Surrogate-model predictions for materials that may not exist (not first-principles results).

Formula; Symmetry; Functional; C12 [GPa]
La2Mg4IrAu; Amm2; ML-r²SCAN; 59
triclinic C21H44LiN3Pb2; P-1; ML-r2SCAN+rVV10; 6
rhombohedral AlAsCdSe; R3m; ML-r2SCAN+rVV10 and r2SCAN; 44
Pd6ScSb2; P-62m; ML-r²SCAN; 133